Rough figures, taken from calculations and perturbed at random

{"compound": "monoclinic HfO2", "system": "Si_Hf–V_O center", "method": "approximate HSE06", "binding energy E_b for Si_Hf (q = -1) + V_O (q = 0) → (Si_Hf–V_O) (q = -1) (> 0 is attractive) [eV]": 1.02}
{"compound": "GaAs", "system": "Se_As–Sn_Ga center", "method": "approximate HSE06", "binding energy E_b for Fermi level in the middle of the gap (> 0 is attractive) [eV]": -0.25}
{"compound": "GaN", "system": "Ge_Ga–N_i center", "method": "approximate HSE06", "binding energy E_b for Fermi level in the middle of the gap (> 0 is attractive) [eV]": -0.04}
{"compound": "α-Al2O3", "system": "C_O–Zn_Al center", "method": "approximate HSE06", "binding energy E_b for C_O (q = +2) + Zn_Al (q = -1) → (C_O–Zn_Al) (q = +1) (> 0 is attractive) [eV]": 1.7}
{"compound": "diamond cubic Si", "space_group": "Fd-3m", "system": "As on Si's site next to interstitial Si", "method": "approximate HSE06", "binding energy E_b for As_Si (q = +1) + Si_i (q = 0) → (As_Si–Si_i) (q = +1) (> 0 is attractive) [eV]": -0.04}
{"compound": "ordered Hf0.5Zr0.5O2", "space_group": "Pc, #7", "system": "N_O–Si_Hf center, modeled as an ordered alloy", "method": "approximate HSE06", "binding energy E_b for N_O (q = +2) + Si_Hf (q = 0) → (N_O–Si_Hf) (q = +2) (> 0 is attractive) [eV]": 1.79}
{"compound": "alpha-quartz SiO2", "system": "F_O–P_Si center", "method": "approximate HSE06", "remark": "F_O–P_Si(+2) may not be converged", "binding energy E_b for F_O (q = +1) + P_Si (q = +1) → (F_O–P_Si) (q = +2) (> 0 is attractive) [eV]": -0.77}
{"compound": "m-ZrO2", "system": "Hf_Zr–N_O center", "method": "approximate HSE06", "binding energy E_b for Hf_Zr (q = 0) + N_O (q = +2) → (Hf_Zr–N_O) (q = +2) (> 0 is attractive) [eV]": 0.19}